{"compound": "dysprosium osmium oxide Dy3OsO7", "space_group": "C2221", "method": "ML-r2SCAN meta-GGA", "remark": "4f moments left out", "largest atom-resolved magnetic moment [μB]": 1.3}